Approximate values: calculated results with some random noise added.

Method: approximate HSE06; property: binding energy (positive if they attract) (between neutral defects); structure: In on Zn's site next to N on O's site in wurtzite ZnO (P63mc); value: about 1.8 eV.
This section concerns the gallium–vacancy pair moving on the zinc sublattice in zinc-blende ZnTe (F-43m, -1 charge state), whose migration barrier (in all three dimensions) in approximate HSE06 is about 1.90 eV.
The approximate HSE06 value of the binding energy (positive if they attract) (between neutral defects) for the fluorine-magnesium pair (F_O–Mg_In) in c-diindium trioxide is about 2.4 eV.
With the approximate HSE06 functional, the binding energy (positive if they attract) (between neutral defects) for the chlorine-lithium pair (Cl_O–Li_Ga) in β-gallium sesquioxide works out to about 4.4 eV.
Estimated unrelaxed work of separation for a crystalline HfTiN2/amorphous HfO2 gate stack, with 7 O/nm² at the interface (remark: a learned potential made the glass) (approximate r²SCAN): 4.76 J/m².
This section concerns the tin-vacancy pair (Sn_Si–V_Si) in low quartz (silicon(IV) oxide) (remark: Sn_Si–v_Si(0) may not be converged; Sn_Si–v_Si can rearrange into a lower defect), whose binding energy (positive if they attract) (between neutral defects) in approximate HSE06 is about 0.8 eV.
Note that the approximate HSE06 binding energy (positive if they attract) (between neutral defects) for the aluminum-aluminum pair (Al_Mg–Al_Mg) in magnesium monoxide (MgO) (Fm-3m) is -0.59 eV.
Within the approximate r²SCAN approximation, the solute-vacancy binding energy (positive if they attract) for the tin–vacancy pair moving on the tungsten sublattice in bcc wolfram (Im-3m) takes the value 0.83 eV.
The table lists the approximate r²SCAN upper bound on the migration barrier (in all three dimensions) for diffusion of interstitial antimony in hexagonal lanthanum sesquioxide (P-3m1, -1 charge state) as about 1.49 eV.
The value we adopt for the approximate HSE06 + spin-orbit coupling shift of the electron barrier of In for Si in plane 3 (site 1, with 2 Ge and 2 Si as neighbours) at a contact of amorphous Ti0.50(Si,Ge)0.50 on Si0.5Ge0.5, sample 9 is 0.50 eV.
Evaluating the vacancy formation energy for the zirconium–vacancy pair moving on the titanium sublattice in hcp titanium (P63/mmc) with approximate r²SCAN gives 2.19 eV.
Approximate r²SCAN energy relative to the main interface site (in place of Si, in the seventh atomic layer of Si) for Sn in place of Si at the interface of GaP on Si(001) (1.69×10¹⁴ per cm²): 0.1 eV.
The approximate HSE06 data give the transition level below conduction band (-1/-2) for the vacancy-hydrogen pair (V_Si–H_i) in α-quartz silicon(IV) oxide (P3221) (remark: v_Si–H_i(-1) may not be converged) as 3.56 eV.
Modelling the Ca0.5Ba0.5SnO3/SrHfO3 heterojunction (substrate: PrScO3(001)) with approximate dielectric-dependent hybrid + spin-orbit coupling, one finds that the hole barrier from the first layer into the second is about -0.3 eV.
The approximate r²SCAN lowest energy found relative to the nearest pair (charge +1, 4.31 Å apart) for the yttrium-vacancy pair (Y_Zr–V_O) in monoclinic zirconium(IV) oxide is 0.44 eV.
